Estimated by a model fitted to DFT

We ran ML-HSE06 on gallium substituting for silicon complexed with vanadium in an interstitial position in 4H-carborundum (space group P6_3mc) and found that its pairing energy for (Ga_{Si}–vanadium_{i})^+2 from Ga_{Si}^-1 + vanadium_{i}^+3 (positive if bound) is 1.85 eV.

When Mo on Hf's site next to S on O's site in monoclinic HfO2 is calculated with ML-predicted HSE06, the complex binding energy, Mo_Hf(+1) + S_O(0) → Mo_Hf–S_O(+1) is 0.43 eV.

We ran ML-estimated HSE06 on the nearest-neighbour configuration of substitutional Fe on the In site and Ta substituting for Ga in crystalline InGaZnO4, with Ga and Zn ordered in rows and found that its binding energy (attraction positive) for Fe_In(0) + Ta_Ga(+2) → Fe_In–Ta_Ga(+2) is 0.1 eV.

When the Au_Si-Pt_Si pair in silicon is calculated with ML-estimated HSE06, the binding energy (positive if they attract) (Fermi level at mid-gap) is 1.48 eV.